In place of calculations or measurements, all entries below give a machine-learned model's estimate of what the named method would yield. Some random noise has been added.

Within estimated r2SCAN, the segregation energy (minimum dopant energy over interface sites minus its energy within the semiconductor) for interstitial zirconium located at the Si (110)/YAu (relaxed from COD 1510318) boundary (remark: an idealized interface) comes to about -1.41 eV.
Entry for hydrogen at an interstitial site at the interface of Zr₃Cu₄Si₂ on Si (110) (remark: an idealized interface): estimated r2SCAN segregation energy (energy change on moving the dopant from inside the semiconductor to its most stable interface site) = -0.7 eV.
Result for a single titanium interstitial at the interface of Si (001) with an overlayer of VIr (remark: an idealized interface), estimated r2SCAN level, segregation energy: -1.8 eV.
Estimated minimum segregation energy (interface minus semiconductor interior, at the most favourable site) for substitutional zinc at the interface that SiGe (001) forms with Cr₃Ge (remark: an idealized interface) (estimated r2SCAN): -1.36 eV.
Using estimated r2SCAN, we find that the segregation energy (minimum dopant energy over interface sites minus its energy within the semiconductor) for vanadium at an interstitial site sitting between the Pt₃In film and the Si (001) surface (remark: an idealized interface) is -2.1 eV.
We report the estimated r2SCAN interfacial segregation energy (energy at the preferred interface site, taking the semiconductor interior as zero) for interstitial molybdenum at the interface of Si (110) with an overlayer of EuSi₂ (remark: an idealized interface) as -3.3 eV.
The table lists the estimated r2SCAN bulk-to-interface segregation energy for a single chromium interstitial located at the Si (001)/ZrIr₂ boundary (remark: an idealized interface) as about -1.1 eV.
Using estimated r2SCAN, we find that the segregation energy per dopant atom for an interface between YSi (CrB type) and SiGe (110) containing carbon on a host lattice site (remark: an idealized interface) is about 0.2 eV.
Estimated r2SCAN predicts the segregation energy per dopant atom for the Nb₃Ge (A15)/Ge (110) interface with a single nitrogen interstitial (remark: an idealized interface) to be about -3.0 eV.
Estimated r2SCAN puts the bulk-to-interface transfer energy (dopant energy at the best interface site minus that in the semiconductor) for phosphorus substituting for Si at the interface that SiGe (001) forms with IrO₂ (rutile type) (remark: an idealized interface) at -1.17 eV.
Q: What is the estimated r2SCAN energy of segregation (dopant at the optimal interface site minus dopant in the semiconductor) for bismuth substituting for Si at the interface of PdCoO₂ on Si (111) (remark: an idealized interface)? A: -3.5 eV.
The interfacial dopant segregation energy that estimated r2SCAN assigns to the amorphous Y₂Zr₂O₇/Si₃Ge (001) interface with carbon on a host lattice site (remark: an idealized interface; a learned potential made the glass) is -0.66 eV.
Estimated solute segregation energy (energy with the dopant at its preferred interface site less that with it in the semiconductor) for the C₄₉-TiSi₂/SiGe (110) interface with the Fe_i defect (remark: an idealized interface) (estimated r2SCAN): -3.02 eV.
Within the estimated r2SCAN approximation, the segregation energy (dopant energy at the best interface site minus that inside the semiconductor) for an extra tantalum atom between lattice sites at the plane of contact between amorphous TiZrO₄ and Ge (001) (remark: an idealized interface; a learned potential made the glass) takes the value about -6.7 eV.
If estimated r2SCAN is used for zinc on the Si sublattice at the interface of Si (001) with an overlayer of VIr (remark: an idealized interface), the resulting interfacial segregation energy (energy at the preferred interface site, taking the semiconductor interior as zero) is -1.82 eV.
The segregation energy (best interface site versus semiconductor bulk, negative values favour pile-up) that estimated r2SCAN assigns to an interstitial niobium atom in the interfacial region of ZrAg/Si (001) (remark: an idealized interface) is about -2.69 eV.
Estimated interface segregation energy (referenced to the dopant inside the semiconductor, negative if the best interface site attracts it) for one sodium atom in an interstitial position at the interface of Si (001) with an overlayer of W (remark: an idealized interface) (estimated r2SCAN): about -1.2 eV.
Going by estimated r2SCAN, the interfacial dopant segregation energy for the Te_Si substitutional defect at the VSi₂/Si (110) interface (remark: an idealized interface) should be -1.91 eV.
